Estimates, from a fitted model

Each compound, then its ML-estimated atomic volume [Å³]
Ta₃Br₂O₁₆ is 15.4
Ba₇In₂Te₆F₈ is 27
CsK₂SiF₇ (space group No. 127) is 16.6
Mn3Zn3PSe9O4 is 22
BaPH₁₀W₃Se₅ is 16.0
Ca₂V₂Co₃Sb₂O₁₅ is 12.2
Ga₆VH₆O₆ is 12.1
Ga₈SiIr₄ is 15.3
CsSrCClO₃ (space group No. 189) is 19.9
SrCd₉Si₄ is 22
B₃Be₃F₄NaO₉Pb₃ is 12.1
VBH₅C₆Cl₄O₂ is 14.6
Dy₃Pt₂Ga₉ is 18.3
Zr₂S₀.₉₂Te₀.₀₈B is 16.4
Cs3GaB2O6 is 17.9
K₉Zr₁₂Bi₃F₂O₃₂ is 14.6
MnFe₅Co₂O₉ is 10.6
BaLaGaS₄ (space group No. 62) is 26
Cu₂TeSe₃ is 22
Ag4GeTe4 is 28
MnGaSb₃Se₇ is 26
CsDyGeSe4 is 31
LiHoBeCr₃F₁₅ is 12.6
Ag₂HfSiO₅ is 12.7